According to ML-r2SCAN+D4, MnSbSe2Cl (C2/m) has a bulk modulus B0 of 37.4 GPa.
At the ML-r2SCAN+rVV10 with HSE06 band edges level, trigonal Ag2F(10-10)/tetragonal SnO2(101) (remark: this method failed a lab check) shows an n-type SBH of 0.20 eV.